Ba2SiF8 in C2/m | ML-r²SCAN | r2SCAN gap without the coupling: 7.8 eV
YIr2B2 in Fddd | ML-r²SCAN | states at Fermi level: 0.39 per eV per atom
CaAgCoF6 in C2 | ML-r²SCAN+U | magnetisation: 0.14 T
ThSiC2 in Cmce, absolute temperature 300 K | ML-r²SCAN | median free path (heat carriers): 72 nm
RbKSn2Sb2 in P3m1 | ML-r²SCAN+rVV10 | estimated least direct gap with spin-orbit coupling: 0.4 eV
Au2W2NbC5 in P-1 | ML-r²SCAN | absorption of a small sphere in water (700 to 1350 nm): 5.4 μm²/μm³
Ba2YBS5 in Cmc21 | ML-r²SCAN+rVV10 | cohesive energy: 5.4 eV/atom
Sr3Fe3O8 in Amm2 | ML-r²SCAN+U | states at the Fermi level: 0.064 per eV per atom